At the ML-r2SCAN+rVV10 and r2SCAN level, AgMoP2Se6 (C2) shows a total integrated IR intensity of 1587 km/mol. At the ML-r2SCAN+rVV10 and r2SCAN level, Li(NH3)I (Cmc21) shows a total integrated IR intensity of 1308 km/mol. According to ML-DFT (r2SCAN), SrCuScSe3 (Cmcm) has a total integrated IR intensity of 2103 km/mol. According to ML-r2SCAN+rVV10 and r2SCAN, Zn8TeSe7 (I-42d) has a total integrated IR intensity of 2473 km/mol. According to ML-r2SCAN+rVV10 and r2SCAN, KAgS (Cmcm) has a total integrated IR intensity of 364 km/mol. According to ML-r2SCAN+U and HSE06, Al2PdO5 (C2/c) has a total integrated IR intensity of 6539 km/mol. At the ML-r2SCAN and PBEsol+U level, CsFe4Se4 (Amm2) shows a total integrated IR intensity of 836 km/mol. At the ML-r2SCAN+rVV10 and r2SCAN level, GaAl3Sb4 (P-43m) shows a total integrated IR intensity of 1529 km/mol.